Compound	Space group	Functional	Bulk modulus [GPa]
triclinic magnesium scandium zirconium sulfide (MgSc2Zr4S12)	No. 2	ML-DFT (r2SCAN)	44.1